Surrogate-model predictions for materials that may not exist

formula  symmetry  theory  refractive index at 589 nm for light polarized along c
Mg3Be5Zn2Te10  Fmmm  ML-r²SCAN shifted to the HSE06 gap + spin-orbit coupling  2.83
K2Ti4O9  C2/m  ML-r²SCAN+U shifted to the HSE06 gap  2.05
Fr$_2$KRh$_3$F$_{12}$  R-3m  ML-r²SCAN shifted to the HSE06 gap  1.68
Mg$_3$SeS$_2$  Fdd2  ML-r²SCAN+rVV10 shifted to the HSE06 gap  2.09